Estimates from a network trained on simulations for known or invented materials

[ML-r2SCAN shifted to the HSE06 gap] SrGaPSe (P6_3mc): efficiency of an ideal solar cell 0.5 μm thick by direct absorption = 19 %
[ML-r2SCAN] Th6Rh3Au (P21/m): formation energy with spin-orbit coupling = -0.7 eV/atom
[ML-r2SCAN] Sr3Ge2As4 (P2/m): volume = 28 Å³ per atom
[ML-r2SCAN] La2Ag3FeIr4 (P-4m2): reflectance (650 nm) = 58 %
[ML-r2SCAN+rVV10] BaYAuS3 (Pnma): elastic constant (C12) = 39 GPa
[ML-r2SCAN] Ag2In2Bi (P4/mbm): reflectance (650 nm) = 81 %
[ML-r2SCAN+U] (-111) ZnInCoF6 surface (P-1): filled surface states above valence top = 0.19 eV
[ML-r2SCAN+rVV10 shifted to the HSE06 gap] C8H9FO2 (P1): birefringence at 589 nm = 0.24
[ML-PBEsol] Ga10Ir3O18(O2) (C2): magnetisation = 0.02 T
[ML-r2SCAN] Nb5Zr4Fe (P4/mmm): interband ε2 (0.5 eV) = 117
[ML-r2SCAN] Ca3Te2Se (P-3m1): r2SCAN gap without the coupling = 1.9 eV
[ML-HSE06] SnGe2Te3 (Immm): estimated least direct gap with spin-orbit coupling = 0.2 eV